ML-r2SCAN predicts that amorphous Y2O3-La2O3-SiO2 (35.7 mol% Y2O3 and 23 mol% La2O3, balance SiO2) (remark: a learned potential made the glass) has an energy of formation per atom of -3.47 eV atom⁻¹. ML-r2SCAN predicts that LaCu2 on 6H-SiC(000-1) has an interfacial energy of 1.26 J/m2. ML-r²SCAN+rVV10 predicts that O4Rh4Sr16Zr5 (space group Imma, #74) has an ω_p of 1.43 eV. ML-r²SCAN+rVV10 predicts that BSe3Y4 (space group C2, #5) has an ω_p of 2.88 eV. ML-r²SCAN+rVV10 gives P42/mnm TaO2(100) on R-3c RhF3(01-12) (remark: this method failed a lab check) a work of separation of 2.84 J/m2. ML-r²SCAN with HSE06 band edges predicts that a vanadium atom occupying a Ga lattice site in BaFGaO4Sr2 (space group I4/mcm, #140) (remark: further charges may be stable) has an E(+/0) - E_VBM of 3.71 eV. ML-r2SCAN gives the dilute limit of Mn doping in Ga (space group I4/mmm, #139) a solution enthalpy referenced to the pure solute element of -0.15 eV. an ML model of a dielectric-dependent hybrid + spin-orbit coupling gives a β-In0.5Al1.5O3/β-In0.5Al0.5GaO3 heterostructure, strained to β-Ga2O3 (010) (remark: this method failed a lab check) a conduction band offset of β-Al0.5In0.5GaO3 with respect to β-Al1.5In0.5O3 of -0.93 eV. ML-r2SCAN predicts that a CoFeP(210) slab (space group Pnma, #62) has a surface energy σ of 1.65 J/m2. ML-r²SCAN+U predicts that Cu2O5W (space group C2/m, #12) (absolute temperature 300 K) has an isotopically pure κ_ph of 1.48 W/mK. ML-r2SCAN predicts that amorphous SiO2-GeO2-B2O3 (33.7 mol% GeO2 and 12.4 mol% B2O3, balance SiO2) (remark: a learned potential made the glass) has a static relative permittivity of 4.24. ML-r2SCAN predicts that Fe/Tb site exchange in Fe4HoTb (space group F-43m, #216) (charge: 0) has a total energy change on exchanging the positions of two nearby atoms of 2.07 eV. ML-r2SCAN predicts that an AlCuN4Si2(210) slab (space group I-4, #82) has a surface energy σ of 2.66 J/m2. ML-r2SCAN predicts that VIrSn (space group F-43m) has an isotopically pure average lattice thermal conductivity at 300 K (r2SCAN, BTE) of 15.4 W/mK. ML-r2SCAN gives CrRh6W (space group P4/mmm, #123) a predicted bandgap energy of 0.00 eV. ML-r²SCAN with hybrid band edges gives GaN with an amorphous Tb2Hf2O7 overlayer (remark: a learned potential made the glass; this method failed a lab check; 4f levels left out) an electron tunneling barrier of 1.67 eV. ML-r2SCAN predicts that a neutral vacancy on the K sublattice in AlKPt (space group Pnma, #62) (potassium-rich environment) has a formation energy E_f of 0.90 eV. ML-r2SCAN predicts that an ordered Sn0.5Si3.5N5(110) slab (space group Pc, #7) has an ionisation energy of 5.51 eV. ML-r2SCAN gives a neutral vacancy on the S sublattice in AgAl17Ca6S32 (space group P-4m2, #115) (sulfur-rich environment) a formation energy E_f of 2.18 eV. ML-r2SCAN predicts that ordered SmTa2Mo0.75W0.25S6 (space group Cm, #8) (remark: 4f levels left out) has a predicted bandgap energy of 0.69 eV. ML-r²SCAN+rVV10 predicts that a Bi3N20O56Ru(101) slab (space group P-1, #2) has a surface energy σ of 0.22 J/m2. ML-r²SCAN+rVV10 gives a neutral vacancy on the vanadium sublattice in S2V (space group R3m, #160) (vanadium-rich environment) a formation energy E_f of 6.03 eV. ML-r²SCAN+rVV10 gives Cs and Ti on each other's sites in Cs2TiSe3 (space group Cmcm) (charge: 0) a total energy change on exchanging the positions of two nearby atoms of 3.41 eV. ML-r2SCAN predicts that a Co2GdIr2(101) slab (space group I4/mmm, #139) has an electron work function of 3.36 eV.